Calculated results with some random noise added

## polar orthorhombic HfO2, Y on the Hf site beside an Y_Hf substitution
approximate HSE06 results
energy gain upon Y_Hf(0) + Y_Hf(0) → Y_Hf–Y_Hf(0): 0.46 eV